compound; space group; system; functional; valence band maximum below the vacuum level [eV]
CdHfF6; Fm-3m, no. 225; (1 1 0)-oriented surface; ML-r²SCAN; 9.59
Cd2SbBr; Fd-3m, no. 227; (1 0 0)-oriented surface; ML-r²SCAN+rVV10; 5.15
Sr9LiTl3Ge3Cl12; Immm, no. 71; (0 0 1)-oriented surface; ML-r²SCAN; 3.34
Cu2Al2Te3S; C2, no. 5; (1 0 -1)-oriented surface; ML-r²SCAN; 5.22
Ni3Ge2Se5(SeH)4; P31m, no. 157; (10-10)-oriented surface; ML-r²SCAN+U+rVV10; 5.41
Fr2CaH4; I4/mmm, no. 139; (3 0 1)-oriented surface; ML-r²SCAN; 3.99
Cs3GdF6; I4/m, no. 87; (3 1 0)-oriented surface; ML-r²SCAN; 6.07
Sr12Nb2V4S18O9; P21, no. 4; (1 0 0)-oriented surface; ML-r²SCAN+U; 5.25
Li10Be3Zn7N10; C222, no. 21; (1 0 1)-oriented surface; ML-r²SCAN; 3.47
Fr3KPt2BiCu3; Pmn21, no. 31; (0 1 0)-oriented surface; ML-r²SCAN+rVV10; 1.87
AgHg2InTe4; I-42m, no. 121; (0 0 1)-oriented surface; ML-r²SCAN; 5.26
SrBe3SiN4; I41/a, no. 88; (1 0 1)-oriented surface; ML-r²SCAN; 3.34